Estimates for ideal, clean interfaces

fcc Pt (100) on a cubic Laves phase PrPt2 (111) substrate / ML-r2SCAN+rVV10 / work of separation (WoS) 4.5 J/m^2
tetragonal Zr3Si (110) on an orthorhombic Cr3C2 (001) substrate / ML-r2SCAN+rVV10 / work of separation (WoS) 4.2 J/m^2
Td-TaIrTe4 (001) on an orthorhombic Zr3AlN (001) substrate / ML-r2SCAN+rVV10 / work of separation (WoS) 1.5 J/m^2
tetragonal FePt (001) on a bcc Nb (110) substrate / ML-r2SCAN+rVV10 / work of separation (WoS) 5.5 J/m^2
La(001) on BaSO4(100) (baryte structure) / ML-r2SCAN+rVV10 (remark: this method failed a lab check: a work of adhesion's change between two substrates) / interfacial cleavage energy 0.9 J/m^2
fcc Co (111) on a cubic Nb3Pt (100) substrate / ML-r2SCAN+rVV10 / work of separation (WoS) 4.2 J/m^2
cubic ScPt (111) on a cubic Tl2PtCl6 (111) substrate / ML-r2SCAN+rVV10 (remark: this method failed a lab check: work of separation) / work of separation (WoS) 2 J/m^2
Pmmn Cu3Sn(100) on P4/mbm Hf3Ge2(100) / ML-r2SCAN+rVV10 / work of separation (WoS) 2.8 J/m^2
α-W (110) on a tetragonal CoPt (101) substrate / ML-r2SCAN+rVV10 / work of separation (WoS) 5.1 J/m^2
rhombohedral Bi3Se4 (0001) on a hexagonal CaAgAs (10-10) substrate / ML-r2SCAN+rVV10 (remark: this method failed a lab check: work of separation) / work of separation (WoS) 0.9 J/m^2
trigonal SrMg2N2 (0001) on a GaSe (0001) (P63/mmc) substrate / ML-r2SCAN+rVV10 / work of separation (WoS) 0.5 J/m^2
cubic YPt3 (110) on a cubic Ca (110) substrate / ML-r2SCAN+rVV10 / work of separation (WoS) 4.1 J/m^2
AuCu3-type TmIn3 (110) on a tetragonal TiH2 (101) substrate / ML-r2SCAN+rVV10 / work of separation (WoS) 1.6 J/m^2
hexagonal NdGa2 (10-12) on a cubic LaSe (100) substrate / ML-r2SCAN+rVV10 / work of separation (WoS) 1.5 J/m^2
Cu3Au-type PaIr3 (100) on a cubic TiN (100) substrate / ML-r2SCAN+rVV10 / work of separation (WoS) 2.8 J/m^2
cubic CaTe (100) on an orthorhombic RuAs2 (101) substrate / ML-r2SCAN+rVV10 / work of separation (WoS) 0.8 J/m^2